{"compound": "graphite contact to indium monoselenide monolayer", "method": "ML-r2SCAN+rVV10", "unrelaxed work of separation W_sep [J/m2]": 0.26}
{"compound": "Td-WTe2 contact to MoSi2N4 monolayer", "method": "ML-r2SCAN+rVV10", "unrelaxed work of separation W_sep [J/m2]": 0.26}
{"compound": "tantalum diselenide contact to α-In2Se3 monolayer (tetrahedral indium down)", "method": "ML-r2SCAN+rVV10", "unrelaxed work of separation W_sep [J/m2]": 0.24}
{"compound": "rhodium(111) contact to gallium selenide monolayer", "method": "ML-r2SCAN+rVV10", "unrelaxed work of separation W_sep [J/m2]": 1.15}
{"compound": "tantalum(111) contact to germanium selenide monolayer", "method": "ML-r2SCAN+rVV10", "unrelaxed work of separation W_sep [J/m2]": 5.66}
{"compound": "niobium(110) contact to arsenene monolayer", "method": "ML-r2SCAN+rVV10", "unrelaxed work of separation W_sep [J/m2]": 2.81}
{"compound": "arsenic(0001) contact to platinum diselenide monolayer", "method": "ML-r2SCAN+rVV10", "unrelaxed work of separation W_sep [J/m2]": 0.29}
{"compound": "monolayer WSSe (S side down) on NiAl(110)", "method": "ML-r2SCAN+rVV10", "unrelaxed work of separation W_sep [J/m2]": 0.65}